Machine-learning estimates, not calculations

ML-predicted r²SCAN+rVV10 run on orthorhombic NiB(010)/orthorhombic PtGe(001) interface finished: work of separation (WoS) = 2.22 J/m²
ML-predicted r²SCAN+rVV10 run on tetragonal ZnSb₂O₆(100)/cubic CaO(100) interface finished: work of separation (WoS) = 0.76 J/m²